Source of all values: a machine-learned model estimating the named method's output, not calculations or measurements. Some random noise has been added.

Within estimated HSE06, the binding energy (energy released when two neutral defects form a neutral pair) for a pair of adjacent defects in SiO2 comprising the V_Si defect and interstitial Pt comes to 8.9 eV.
Q: What is the estimated r2SCAN work of separation after relaxation for SiC(11-20) (4H structure) coated with CuAu(101), with 6.5 atoms of C per square nanometre at the boundary (remark: not checked against measurements)? A: about 1.8 J/m2.
Note that the estimated r2SCAN relaxed work of separation (impurity left on the energetically preferred surface) for the Rh(111)-on-Sr2TiO4(001) (K2NiF4 structure) interface carrying an amount of B equivalent to 0.71 ML (remark: not checked against measurements) is 2.6 J/m².
With the estimated HSE06 functional, the pairing energy (isolated neutral defects minus neutral pair, positive if bound) for the 1NN complex of a single Cr atom replacing Ge with the Cu interstitial in SiGe (F-43m) works out to 2.24 eV.
Estimated HSE06 predicts the neutral-pair binding energy for a defect pair in monolayer MoTe2 with an extra Ru atom on the monolayer next to the C-on-Mo substitution to be about 3.0 eV.
For the first-neighbour pair formed by a single H atom replacing O and the Ge_Sr substitutional defect in SrTiO3, the estimated HSE06 defect binding energy (pair and separate parts all uncharged, positive means bound) is 2.1 eV.
The estimated r2SCAN prediction for the bulk-to-interface transfer energy (dopant energy at the best interface site minus that in the semiconductor) of BaGe (relaxed from COD 2311050) on Si(111) with one Be atom in place of a host Si atom at the interface (remark: an idealized interface) is about -1.4 eV.
Based on estimated r2SCAN, the segregation energy per dopant atom for an interstitial Cl atom at the boundary between SiGe3(001) and a film of amorphous Hf0.7Ga0.3O1.85 (remark: an idealized interface; a learned potential made the glass) is estimated at about -3.0 eV.
The estimated HSE06 result for the defect-pair binding energy of one N atom in an interstitial position and the La-on-Si substitution side by side in 4H-SiC (remark: all defects neutral) is 1.4 eV.
The short answer is that the estimated r2SCAN interface segregation energy for an interface between Ga (α-gallium) and SiGe(001) containing In occupying one Si site (remark: an idealized interface) is -0.9 eV.
The table lists the estimated HSE06 pair binding energy (energy of the isolated neutral defects minus that of the neutral pair) for the first-neighbour pair formed by one B atom in an interstitial position and the Al_i defect in SiGe, ordered as zinc blende (the real alloy is random) as about 1.9 eV.
At the estimated HSE06 level, the pair binding energy (energy of the isolated neutral defects minus that of the neutral pair) for a pair of adjacent defects in Si comprising Ti at a site normally held by Si and a single Sr atom replacing Si is 2.61 eV.
